Estimates for ideal, clean interfaces

{"formula": "Sc₅Ge₃ (10-10) [P6₃/mcm] on InGaAs₂ (112) [P-4m2] [zincblende (110)]", "xc": "ML-predicted r2SCAN+rVV10", "remark": "this method failed a lab check: work of separation", "work of separation [J/m²]": 2.1}
{"formula": "ZnGa₂O₄ (110) [Fd-3m] on Sr₂NI (10-14) [R-3m]", "xc": "ML-predicted r2SCAN+rVV10", "work of separation [J/m²]": 1.17}